A fitted model's guesses for real and hypothetical materials:

With ML-DFT-r2SCAN, we obtain for the Ir3Hf4(11-20) surface (R-3) a surface energy of 1.89 J/m².
With ML-r2SCAN+rVV10, we obtain for TiAl3(001) on a Nb3B2(100) substrate (remark: this method failed a lab check) a work of separation of 4.19 J/m².
Calculations on non-crystalline GeO2-B2O3-La2O3 (molar ratio 72.6:17.2:10.2) with ML-r2SCAN+rVV10 (remark: a learned potential made the glass) yield a formation energy of -2.24 eV/atom.
Calculations on the (0001) surface of Sr2Pb4(OH)2S5 (R-3m) (from the bulk band edges) with ML-DFT-r2SCAN yield an ionization potential of 5.16 eV.
Calculations on an amorphous SiO2/HfO2 gate stack with 3.6×10¹⁴ cations/cm² in its 50% Sn–50% U oxide dipole layer with ML-DFT-r2SCAN (remark: a learned potential made the glass; this method failed a lab check; the HfO2 is largely crystalline) yield a threshold shift of -0.140 V.
With ML-r2SCAN+rVV10, we obtain for Cu2GaMgSiSbTe5 (I-42m) (remark: without LO-TO splitting) a top optical phonon of 356 cm⁻¹.
With ML-DFT-r2SCAN, we obtain for a dilute Ge solute in Ru (P63/mmc) a heat of solution from its element of 0.22 eV.
Calculations on V3ScO6 (P1) with ML-r2SCAN+U yield a bulk modulus of 188 GPa.